Estimates for ideal, clean interfaces

ML-r²SCAN+rVV10 gives the cubic YSe (100)/cubic LaS (100) interface a work of separation of 1.47 J/m².